Surrogate-model predictions

* Pm-3m NdCd(100) on Fd-3m LaRu2(111): estimated r²SCAN+rVV10 work of separation 2.77 J/m²
* orthorhombic ScGe (010)/wurtzite-stannite Cu2ZnSiS4 (010) junction: estimated r²SCAN+rVV10 (remark: this method failed a lab check: work of separation) work of separation 0.92 J/m²
* orthorhombic PtSi (100)/orthorhombic PdGe (011) junction: estimated r²SCAN+rVV10 work of separation 2.79 J/m²
* CaZrO3 (001)–Sc (0001) interface: estimated r²SCAN+rVV10 (remark: this method failed a lab check: a work of adhesion's change between two substrates) work of separation 2.29 J/m²
* cubic LaMg (111)/orthorhombic CaSO4 (001) junction: estimated r²SCAN+rVV10 (remark: this method failed a lab check: work of separation) work of separation 0.56 J/m²
* monoclinic Ni3Sn4 (20-1)/α-W (110) junction: estimated r²SCAN+rVV10 work of separation 3.51 J/m²
* body-centered tetragonal In (110)/monoclinic Ta2O5 (110) junction: estimated r²SCAN+rVV10 (remark: this method failed a lab check: work of separation) work of separation 0.81 J/m²
* cubic GaP (110)/sulvanite-type Cu3VSe4 (110) junction: estimated r²SCAN+rVV10 work of separation 0.9 J/m²